Output of a DFT surrogate for materials that may not exist (not simulated directly)

We ran ML-DFT-r2SCAN on uranium trioxide (UO3) (P-1) (at 300 K) and found that its isotope-pure lattice thermal conductivity (LTC) is 4.9 W m⁻¹ K⁻¹.
We ran ML-DFT-r2SCAN on MnSiAsSe (R3m) and found that its shear modulus G is 14.0 GPa.
When Ba2SnGe2 (Cmmm) is calculated with ML-DFT-r2SCAN, the shear modulus G is 22.2 GPa.
We ran ML-DFT-r2SCAN on AgAlSeS (I2_12_12_1) and found that its compression modulus is 64 GPa.